## YBaTlSi3O9 (space group P-1)
ML-r2SCAN meta-GGA results
average linear thermal expansion coefficient at 300 K: 8.6 10⁻⁶/K

## BeGdKF6 (space group P2_1/m)
ML-r²SCAN, quasi-harmonic to first order results
average linear CTE at 300 K (r2SCAN): 19.0 10⁻⁶/K

## La4Ta6In2Ni6Ag3 (space group P4/mbm)
ML-r²SCAN, quasi-harmonic to first order results
average linear CTE at 300 K (r2SCAN): 9.6 10⁻⁶/K

## Sc5CdLu5SiO18 (space group Pc)
ML-r2SCAN meta-GGA results
average linear thermal expansion coefficient at 300 K: 7.3 10⁻⁶/K

## V2Mo2C3 (space group C2/m)
ML-r2SCAN meta-GGA results
average linear thermal expansion coefficient at 300 K: 5.7 10⁻⁶/K

## Cu2RhGd (space group Cmcm)
ML-r²SCAN, quasi-harmonic to first order results
average linear CTE at 300 K (r2SCAN): 13.0 10⁻⁶/K

## GeB2O4 (space group R-3)
ML-r²SCAN, quasi-harmonic to first order results
average linear CTE at 300 K (r2SCAN): 8.1 10⁻⁶/K

## V2In4O9 (space group P-3c1)
ML-r²SCAN+U results
average linear thermal expansion coefficient at 300 K: 7.1 10⁻⁶/K

## WAc2N4 (space group Pnma)
ML-r²SCAN, quasi-harmonic to first order results
average linear CTE at 300 K (r2SCAN): 8.5 10⁻⁶/K

## Cs2CdSe2 (space group P42/mcm)
ML-r²SCAN+rVV10, quasi-harmonic to first order results
average linear CTE at 300 K (r2SCAN): 24.6 10⁻⁶/K

## W2Se3S (space group P3m1)
ML-r²SCAN+rVV10 results
average linear thermal expansion coefficient at 300 K: 7.4 10⁻⁶/K

## RaSiO3 (space group P-1)
ML-r²SCAN, quasi-harmonic to first order results
average linear CTE at 300 K (r2SCAN): 10.9 10⁻⁶/K

## CaTi3N4 (space group Pm-3m)
ML-r2SCAN meta-GGA results
average linear thermal expansion coefficient at 300 K: 10.0 10⁻⁶/K

## Hf3SbN2 (space group P6_3/mmc)
ML-r²SCAN, quasi-harmonic to first order results
average linear CTE at 300 K (r2SCAN): 9.2 10⁻⁶/K

## Tl3Al5O12 (space group Ia-3d)
ML-r2SCAN meta-GGA results
average linear thermal expansion coefficient at 300 K: 7.8 10⁻⁶/K

## stannite ZnCu2GeTe4
ML-r²SCAN+rVV10 results
average linear thermal expansion coefficient at 300 K: 9.5 10⁻⁶/K

## Ti3In2Bi (space group P4/mmm)
ML-r2SCAN meta-GGA results
average linear thermal expansion coefficient at 300 K: 12.2 10⁻⁶/K

## AuAgLa3 (space group Cmcm)
ML-r²SCAN, quasi-harmonic to first order results
average linear CTE at 300 K (r2SCAN): 13.3 10⁻⁶/K

## Sc2N (space group P-31m)
ML-r2SCAN meta-GGA results
average linear thermal expansion coefficient at 300 K: 7.7 10⁻⁶/K

## Ti2MoN3 (space group R-3m)
ML-r²SCAN, quasi-harmonic to first order results
average linear CTE at 300 K (r2SCAN): 7.6 10⁻⁶/K

## NaLa2Te (space group R-3m)
ML-r²SCAN, quasi-harmonic to first order results
average linear CTE at 300 K (r2SCAN): 18.1 10⁻⁶/K

## Mo2SiC (space group R3m)
ML-r2SCAN meta-GGA results
average linear thermal expansion coefficient at 300 K: 6.7 10⁻⁶/K

## BAl2P3 (space group Cc)
ML-r²SCAN, quasi-harmonic to first order results
average linear CTE at 300 K (r2SCAN): 3.6 10⁻⁶/K

## MoSi (space group P-6m2)
ML-r²SCAN, quasi-harmonic to first order results
average linear CTE at 300 K (r2SCAN): 6.0 10⁻⁶/K